Machine-learning estimates, not calculations

Within ML-r2SCAN+rVV10, KPrTe<sub>2</sub>(10-14) [R-3m]/Si<sub>2</sub>N<sub>2</sub>O(010) [Cmc2<sub>1</sub>] is found to have a work of separation of 1.5 J/m².

TaTe<sub>2</sub>(20-1) [C2/m]/PbSe(110) [Fm-3m] was studied in ML-r2SCAN+rVV10 (remark: this method failed a lab check: work of separation), where its work of separation equals 0.44 J/m².

NbB<sub>2</sub>(11-20) [P6/mmm]/CsN<sub>3</sub>(100) [I4/mcm] was studied in ML-r2SCAN+rVV10 (remark: this method failed a lab check: work of separation), where its work of separation equals 0.84 J/m².

HfTe<sub>2</sub>(0001) [P-3m1]/GeSe(100) [Pnma] was studied in ML-r2SCAN+rVV10 (remark: this method failed a lab check: work of separation), where its work of separation equals 0.33 J/m².

VTc(100) [Pm-3m]/LaGa<sub>2</sub>(0001) [P6/mmm] was studied in ML-r2SCAN+rVV10, where its work of separation equals 4.18 J/m².

Ti<sub>2</sub>N(110) [P4<sub>2</sub>/mnm]/Pd<sub>2</sub>B(110) [Pnnm] was studied in ML-r2SCAN+rVV10, where its work of separation equals 4.41 J/m².

Ta<sub>2</sub>N(11-2-1) [P-31m]/Cu<sub>2</sub>SnTe<sub>3</sub>(010) [Imm2] was studied in ML-r2SCAN+rVV10, where its work of separation equals 2.21 J/m².

C2/c V2Se9(110) on P4/nmm PbClF(001) was studied in ML-r2SCAN+rVV10, where its work of separation equals 0.21 J/m².

Within ML-r2SCAN+rVV10, P-6m2 WN(10-10) on Pnma LaAsTe(001) (remark: this method failed a lab check: work of separation) is found to have a work of separation of 0.96 J/m².

Within ML-r2SCAN+rVV10, AlSb(110) [F-43m]/KI(110) [Fm-3m] is found to have a work of separation of 0.23 J/m².

Within ML-r2SCAN+rVV10, MgPd(110) [Pm-3m]/LaH<sub>2</sub>(110) [Fm-3m] is found to have a work of separation of 1.37 J/m².

Os(0001) on AlF3(01−12) (rhombohedral trifluoride structure) was studied in ML-r2SCAN+rVV10 (remark: this method failed a lab check: a work of adhesion's change between two substrates), where its work of separation equals 0.46 J/m².

SrNbO<sub>3</sub>(010) [Pnma]/CaSnO<sub>3</sub>(010) [Pnma] was studied in ML-r2SCAN+rVV10 (remark: this method failed a lab check: work of separation), where its work of separation equals 3.09 J/m².

Within ML-r2SCAN+rVV10, Fm-3m Al(111) on P6/mmm MgB2(10-11) is found to have a work of separation of 1.98 J/m².

MgPdF<sub>6</sub>(01-12) [R-3]/Si<sub>2</sub>N<sub>2</sub>O(100) [Cmc2<sub>1</sub>] was studied in ML-r2SCAN+rVV10, where its work of separation equals 2.51 J/m².

Within ML-r2SCAN+rVV10, P63/mmc Zn(0001) on I4/mcm V5Si3(100) is found to have a work of separation of 3.2 J/m².